Machine-learning estimates, not calculations

We ran estimated r2SCAN+rVV10 on Ti2N (101) covered by Ru (0001) (remark: this method has passed no lab check, and failed one on pairs that react) and found that its W_sep is 4.13 J m-2.